Within ML-r²SCAN, BaPt on amorphous HfSiO4 (remark: a learned potential made the glass) is found to have a rigid work of separation of 1.63 J/m².